Values estimated by a neural network for materials that may not exist (not first-principles results).

With ML-r²SCAN, we obtain for tetragonal Ni4CuGe5 (nickel copper germanide) (space group #123) a single-crystal elastic constant C66 of 60 GPa.

With ML-r²SCAN, we obtain for orthorhombic Mn-Pd compound Mn3Pd5 (space group #65) a single-crystal elastic constant C66 of 93 GPa.

With ML-r²SCAN, we obtain for tetragonal Sc-Pd-Y compound Sc2PdY8 (space group #123) a single-crystal elastic constant C66 of 26 GPa.

With ML-r²SCAN, we obtain for tetragonal Ba-Au-Ag compound Ba5Au2Ag (space group #140) a single-crystal elastic constant C66 of 9 GPa.

Calculations on orthorhombic Sc-Rh-Zn compound Sc6RhZn5 (space group #55) with ML-r²SCAN yield a single-crystal elastic constant C66 of 60 GPa.

Calculations on triclinic Mg6Sc7Ga2Te10 (magnesium scandium gallium telluride) (space group #1) with ML-r²SCAN yield a single-crystal elastic constant C66 of 32 GPa.

Calculations on monoclinic BiAl2Sc7Hf4S2 (space group #5) with ML-r²SCAN yield a single-crystal elastic constant C66 of 61 GPa.

With ML-r2SCAN+U and HSE06, we obtain for tetragonal MgTaMoO6 (magnesium tantalum molybdenum oxide) (space group #102) a single-crystal elastic constant C66 of 195 GPa.

With ML-r2SCAN+rVV10, we obtain for triclinic Ag2CdZnY2Te4S2 (space group #2) a single-crystal elastic constant C66 of 22 GPa.

Calculations on monoclinic NbAlCo8Te4Rh8 (space group #12) with ML-r²SCAN yield a single-crystal elastic constant C66 of 56 GPa.

Calculations on tetragonal La-Ni-Ga compound La2NiGa7 (space group #109) with ML-r²SCAN yield a single-crystal elastic constant C66 of 49 GPa.

With ML-r2SCAN+rVV10, we obtain for monoclinic YC3N5 (space group #14) a single-crystal elastic constant C66 of 37 GPa.